Neural-network predictions for known or invented materials (not calculations).

| Crystal | Space group | Functional | Remark | Result |
|---|---|---|---|---|
| Mo61W19B20 metallic glass | - | ML-DFT (r2SCAN) | a learned potential made the glass | density 11.3 g/cc |
| Co2 Ga2 La7 Ni3 | P-3, no. 147 | ML-DFT (r2SCAN) | - | average linear thermal expansivity at T = 300 K 12 ×10⁻⁶ K⁻¹ |